Surrogate-model predictions

ML-r2SCAN run on HfO2 (P21/c), migration of interstitial Al, monoclinic, charge +1 finished: migration barrier = 2.5 eV